Machine-learning estimates, not calculations

An extra, interstitial K atom beside a Cu atom at an interstitial site in α-quartz SiO2 in P3221 was studied in ML-predicted HSE06 (remark: shallow levels aren't counted), where its +2/0 level, VBM-referenced equals 4.43 eV. Within ML-estimated HSE06, La on C's site next to interstitial Cu in 4H-SiC (remark: shallow levels aren't counted) is found to have a +3/+2 ionization level above the VBM of 0.38 eV.